Crystal & Space group & Case & Method & Remark & Trap level E$_t$ − E$_v$ (+/0) [eV] \\
\hline
orthorhombic AgBiSCl$_2$ & Cmcm & H$_\text{i}$ defect & ML-r²SCAN with HSE06 band edges & further charges may be stable & 1.59 \\
orthorhombic Al$_5$P$_3$Se$_3$ & Pmm2 & P$_\text{Al}$ defect & ML-HSE06 & further charges may be stable & 1.01 \\
tetragonal YZnAsO & P4/nmm & Zr$_\text{Y}$ defect & ML-HSE06 & further charges may be stable & 1.34 \\
orthorhombic Cu$_2$CdSnSe$_2$S$_2$ & Fmm2 & Li$_\text{i}$ defect & ML-HSE06 & further charges may be stable & 0.84 \\
tetragonal BaAu$_2$S$_4$ & I4$_1$/a & La$_\text{Ba}$ defect & ML-HSE06 & further charges may be stable & 1.78 \\
triclinic Ba$_4$AcZn$_3$Se$_3$S$_9$ & P$\bar{1}$ & F$_\text{S}$ defect & ML-HSE06 & further charges may be stable & 0.78 \\
monoclinic SiSeS & C2/m & P$_\text{Si}$ defect & ML-HSE06 & further charges may be stable & 1.62 \\
triclinic C$_{14}$H$_{17}$NO & P$\bar{1}$ & Cl$_\text{O}$ defect & ML-r²SCAN with HSE06 band edges & further charges may be stable & 1.58 \\
orthorhombic Sb$_2$SiS$_6$ & Fdd2 & Eu$_\text{S}$ defect & ML-r²SCAN+rVV10 with HSE06 band edges & further charges may be stable & 1.38 \\
MnGeTe & Pbca & F on Te's site & ML-r²SCAN with HSE06 band edges & further charges may be stable & 0.47 \\
antifluorite Be$_2$C & - & Al$_\text{Be}$ defect & ML-HSE06 & further charges may be stable & 1.87 \\
orthorhombic AlTaO$_4$ & Pbcn & Al$_\text{i}$ defect & ML-DD-RSH-CAM & further charges may be stable & 5.40 \\
BeGeP2 & I-42d & Ge vacancy & ML-r²SCAN with HSE06 band edges & further charges may be stable & 0.39 \\
RbZn2(HPO4)(PO4) & P-1 & Pm on Zn's site & ML-HSE06 & further charges may be stable; 4f levels left out & 5.03 \\
BiNiVO5 & Imm2 & F on O's site & ML-HSE06 & further charges may be stable & 2.31 \\
HgCdTeSe & R3m & La on Hg's site & ML-r²SCAN+rVV10 with HSE06 band edges & further charges may be stable & 0.36 \\
tetragonal Zn$_3$CdF$_8$ & P4$_2$/mnm & F$_\text{i}$ defect & ML-r²SCAN with HSE06 band edges & further charges may be stable & 0.51 \\
orthorhombic K$_2$ZnGeO$_4$ & Pca2$_1$ & V$_\text{Zn}$ defect & ML-HSE06 & further charges may be stable & 0.91 \\
orthorhombic Sr$_3$CaAs$_4$O$_{14}$ & Pmm2 & Li$_\text{Ca}$ defect & ML-HSE06 & further charges may be stable & 0.43 \\
RbTaO3 & C2/m & W on Ta's site & ML-HSE06 & further charges may be stable & 3.76 \\
cubic InP & F$\bar{4}$3m & P$_\text{i}$ defect & ML-HSE06 & further charges may be stable & 0.81 \\
tetragonal Ca$_2$ZnN$_2$ & I4/mmm & O$_\text{N}$ defect & ML-HSE06 & further charges may be stable & 1.41 \\
monoclinic Cu$_2$Ga$_2$Se$_3$S & C2 & Fe$_\text{Cu}$ defect & ML-HSE06 & further charges may be stable & 1.10 \\
tetragonal Na$_5$Pr$_4$Si$_4$O$_{16}$F & I$\bar{4}$ & Ti$_\text{Pr}$ defect & ML-HSE06 & further charges may be stable; 4f levels left out & 3.67 \\